Rough figures, taken from calculations and perturbed at random

crystal	symmetry	case	theory	remark	result
m-HfO2	-	nearest-neighbour pair of one Al atom in place of a host Hf atom and an interstitial Cu atom	approximate HSE06	-	fixed-charge binding energy for Al_Hf(0) + Cu_i(+2) → Al_Hf–Cu_i(+2) 1.87 eV
beta-Ga2O3	-	titanium substituting for gallium beside a fluorine atom occupying an oxygen site	approximate HSE06	-	charge-conserving binding energy for F_O(+1) + Ti_Ga(0) → F_O–Ti_Ga(+1) 0.3 eV
m-ZrO2	-	C_O-Y_Zr complex	approximate HSE06	-	energy of the -1/-3 transition above the valence band top 3.51 eV
wurtzite AlN	-	nearest-neighbour pair of a single Be atom replacing Al and one Zn atom in place of a host Al atom	approximate HSE06	-	reaction energy gain for Be_Al(0) + Zn_Al(0) → Be_Al–Zn_Al(0) 0.01 eV
wurtzite GaN	P63mc	Li on Ga's site next to Si on Ga's site	approximate HSE06	-	charge-conserving binding energy for Li_Ga(-1) + Si_Ga(+1) → Li_Ga–Si_Ga(0) 0.85 eV
crystalline InGaZnO4, with Ga and Zn ordered in rows	-	N substituting for O with the N_O substitutional defect as its nearest neighbour	approximate HSE06	-	binding energy (positive if they attract) (N_O(0) + N_O(+1) → N_O–N_O(+1)) 2.04 eV
alpha-quartz SiO2	P3221	N occupying one O site adjacent to the F interstitial	approximate HSE06	N_O–F_i can rearrange into a lower defect	-1/-2 charge-state transition energy above the VBM 5.02 eV
4H-SiC	P63mc	P on C's site next to vanadium (V, which isn't a vacancy) on Si's site	approximate HSE06	-	complex binding energy ((P_C-vanadium_Si)²⁺ from P_C⁺ + vanadium_Si⁺, energy cost of separating the pair) 0.26 eV